Ag(111) on LiTaO3(10−10) (lithium niobate structure) / ML-r²SCAN+rVV10 with HSE06 band edges / electron barrier height: 1.5 eV
Cu3Au(111)/X2 oxyorthosilicate-structured Y2SiO5(001) stack / ML-r²SCAN+rVV10 with HSE06 band edges / electron barrier height: 3.5 eV
Zr(0001)/Zr-terminated orthorhombic perovskite-structured SrZrO3(101) stack / ML-r²SCAN+rVV10 with HSE06 band edges / electron barrier height: 1.1 eV
Na(110)/cuprite-structured Cu2O(111) stack / ML-r²SCAN+rVV10 with HSE06 band edges / electron barrier height: 0.5 eV
W(110)/orthorhombic perovskite-structured NaTaO3(010) stack / ML-r²SCAN+rVV10 with HSE06 band edges / electron barrier height: 0.1 eV
Re(0001)/matlockite-structured LaOCl(001) stack / ML-r²SCAN+rVV10 with HSE06 band edges / electron barrier height: 1.7 eV
Ag(001)/sinoite-structured Si2N2O(010) stack / ML-r²SCAN+rVV10 with HSE06 band edges / electron barrier height: 4.2 eV
Sn(100)/matlockite-structured BiOCl(001) stack / ML-r²SCAN+rVV10 with HSE06 band edges / electron barrier height: -0.1 eV
Al(001)/spinel-structured MgGa2O4(001) stack / ML-r²SCAN+rVV10 with HSE06 band edges / electron barrier height: 0.7 eV
V(110) on YF3(111) (β-YF3 structure) / ML-r²SCAN+rVV10 with HSE06 band edges / electron barrier height: 3.4 eV
K(110) on BeAl2O4(100) (olivine structure) / ML-r²SCAN+rVV10 with HSE06 band edges / electron barrier height: 3.8 eV
Pt(001)/Ca-terminated orthorhombic perovskite-structured CaTiO3(010) stack / ML-r²SCAN+rVV10 with HSE06 band edges / electron barrier height: 1.5 eV